1. K₂Se(211) surface [Im-3m], from the bulk band edges: ML-HSE06 ionization potential 3.89 eV
2. GdCoO₃(001) surface [Pnma], from the bulk band edges: ML-HSE06 ionization potential 6.79 eV
3. Ca₃HfO₅(11-2) surface [C2/m], from the bulk band edges: ML-r²SCAN ionization potential 4.90 eV
4. Nd₂Se₃(101) surface [Pnma], from the bulk band edges: ML-HSE06 (remark: 4f levels left out) ionization potential 5.55 eV
5. Ca₃SnGe₇P₁₀(01-11) surface [P-3m1], from the bulk band edges: ML-HSE06 ionization potential 4.38 eV
6. GaAl₂P₃(100) surface [Cmc2₁], from the bulk band edges: ML-HSE06 ionization potential 6.12 eV
7. Tl₂FeO₂(110) surface [Immm], from the bulk band edges: ML-r²SCAN ionization potential 3.92 eV
8. BaY₂HgS₅(101) surface [I4/mcm], from the bulk band edges: ML-r²SCAN ionization potential 5.62 eV
9. Mg₃(GaO₃)₂(100) surface [P-1], from the bulk band edges: ML-r²SCAN ionization potential 6.53 eV
10. Lu₈Te₃Se₃N₄(100) surface [P2/m], from the bulk band edges: ML-r²SCAN ionization potential 4.85 eV
11. Sr2CaUO6 [P21/c], (31-2) surface, from the bulk band edges: ML-r²SCAN ionization potential 6.01 eV
12. Sc₂WN₄(10-10) surface [P-3m1], from the bulk band edges: ML-r²SCAN ionization potential 4.45 eV
13. Ba₂NbMoN₅(010) surface [Cmc2₁], from the bulk band edges: ML-r²SCAN ionization potential 5.24 eV
14. MgB4O7 [Pmn21], (010) surface, from the bulk band edges: ML-r²SCAN ionization potential 7.61 eV
15. YGaAs₂(110) surface [Pna2₁], from the bulk band edges: ML-r²SCAN ionization potential 4.46 eV
16. YBiSiO5 [Pbca], (100) surface, from the bulk band edges: ML-HSE06 ionization potential 7.12 eV
17. In₂NiO₄(118) surface [I4/mmm], from the bulk band edges: ML-r2SCAN+U ionization potential 5.59 eV
18. Ho₃InO₆(010) surface [Cmc2₁], from the bulk band edges: ML-r²SCAN (remark: 4f levels left out) ionization potential 6.94 eV
19. Sr2CuWO6 [I4/mmm], (001) surface, from the bulk band edges: ML-HSE06 ionization potential 4.81 eV
20. Dy₃GaO₆(110) surface [Cmc2₁], from the bulk band edges: ML-HSE06 (remark: 4f levels left out) ionization potential 6.27 eV
21. Sr₂ZnGe₂O₇(010) surface [Cm], from the bulk band edges: ML-r²SCAN ionization potential 6.66 eV
22. FeIn₂Te₄(010) surface [Pmn2₁], from the bulk band edges: ML-r²SCAN ionization potential 4.94 eV
23. NiGeIn₂O₆(101) surface [P2₁/c], from the bulk band edges: ML-r2SCAN+U ionization potential 6.81 eV
24. Ra₆Ti₃B₁₀Pb₃N₆O₂₄(110) surface [P1], from the bulk band edges: ML-r²SCAN ionization potential 5.01 eV
25. HfCrFeAl(100) surface [F-43m], from the bulk band edges: ML-HSE06 ionization potential 4.09 eV
26. SrPdF₆(10-10) surface [R-3m], from the bulk band edges: ML-r2SCAN+U ionization potential 9.51 eV
27. NaCu₂(SeO₄)₂(OH)₂(20-1) surface [C2/m], from the bulk band edges: ML-r²SCAN ionization potential 8.01 eV
28. orthorhombic perovskite YInO₃(203) surface, from the bulk band edges: ML-r²SCAN ionization potential 6.44 eV
29. Sr2MgMoO6 [Fm-3m], (111) surface, from the bulk band edges: ML-HSE06 ionization potential 4.94 eV
30. (CO₂)₃(Cl₂) [R-3c], (0001) slab, from the bulk band edges: ML-HSE06 ionization potential 8.19 eV
31. HfTcO₄(110) surface [P2/c], from the bulk band edges: ML-r²SCAN ionization potential 6.07 eV
32. Cr(IO3)3 [P63], (10-10) surface, from the bulk band edges: ML-r²SCAN ionization potential 7.75 eV